Task: estimate the ML-hybrid DFT (HSE06) result for rubidium mercury bromide (RbHgBr₃) in P3₁21.
Answer: birefringence 0.062